Surrogate-model predictions

SiC (F-43m), Sn migration by the vacancy mechanism, 3C, on C's site, paired with a vacancy of C, charge 0 | surrogate r2SCAN | migration barrier 6.04 eV